# Values estimated by a neural network for known or invented materials (not calculations)

Compound & Space group & Theory & Result \\
\hline
rhombohedral RhHoSr3O6 & No. 167 & ML-r²SCAN & hole polaron binding energy 245 meV \\
tetragonal AlInAg2Te4 & No. 121 & ML-r²SCAN+rVV10 shifted to the HSE06 gap & ordinary refractive index at 589 nm 3.1 \\
tetragonal ZnLiCsPo2 & No. 119 & ML-r²SCAN+rVV10 & m_h* (ab plane) 0.6 m₀ \\
tetragonal Sn7AgBa2 & No. 115 & ML-r²SCAN & imaginary dielectric function ε_2 (interband only) at 2 eV 21 \\